Calculated results with some random noise added

approximate HSE06 predicts that the Sn_{Si}-H_{i} associate in α-quartz SiO2 (#154) has a binding energy (neutral pair from neutral constituents, energy released on pairing) of 1.72 eV.
approximate r2SCAN gives migration of the Ca interstitial in corundum Al2O3 (#167) (q = +2) a migration energy (Em) for three-dimensional transport of 2.75 eV.
approximate HSE06 predicts that Bi on Si's site next to interstitial F in diamond cubic Si (Fd-3m) has a binding energy (Fermi level at the conduction band minimum, energy released on pairing) of 0.83 eV.
approximate HSE06 gives the Ta_{Hf}-Y_{Hf} associate in polar orthorhombic HfO2 (#29) (remark: some electrons of Ta_Hf–Y_Hf(-6) may be the host's own; Ta_Hf–Y_Hf(-6) may not be converged; some electrons of Ta_Hf(-5) may be the host's own; Ta_Hf(-5) may not be converged) a binding energy (Ta_{Hf}′′′′′ + Y_{Hf}′ -> (Ta_{Hf}-Y_{Hf})′′′′′′, energy released on pairing) of -0.55 eV.